crystal & functional & remark & result \\
\hline
a-MgTiO₃/Ge₇Sn & ML-r²SCAN with hybrid band edges & a learned potential made the glass; this method failed a lab check & conduction-band offset ΔEc (MgTiO₃ minus Ge₇Sn) 2.22 eV \\
a-Fe₂Zr₂O₇/Si & ML-r²SCAN with hybrid band edges & a learned potential made the glass; this method failed a lab check & conduction-band offset ΔEc (Fe₂Zr₂O₇ minus Si) 0.80 eV \\
a-Ba₀.₇Sc₀.₃O₁.₁₅/Si & ML-r²SCAN with hybrid band edges & a learned potential made the glass; this method failed a lab check & conduction-band offset ΔEc (Ba₀.₇Sc₀.₃O₁.₁₅ minus Si) 1.19 eV \\
a-TbO₀.₉₁N₀.₃₉/1L MoTe₂ & ML-r²SCAN with hybrid band edges & a learned potential made the glass; this method failed a lab check; 4f levels left out & conduction-band offset ΔEc (Tb₁O₀.₉₁N₀.₃₉ minus MoTe₂) 2.10 eV \\